Surrogate-model predictions

| Compound | Theory | Remark | Interfacial work of separation [J/m²] |
|---|---|---|---|
| bcc V(110)/rosiaite-type PbSb2O6(10-11) junction | estimated r²SCAN+rVV10 | this method failed a lab check: work of separation | 4 |
| AlB2-type YSi2(11-20)/rhombohedral BaSiF6(11-20) junction | estimated r²SCAN+rVV10 | this method failed a lab check: work of separation | 0.41 |
| tetragonal CuAl2(211)/pyrite-type PdAs2(100) junction | estimated r²SCAN+rVV10 | - | 1.86 |
| orthorhombic IrSi(011)/rock-salt ThP(100) junction | estimated r²SCAN+rVV10 | - | 2.02 |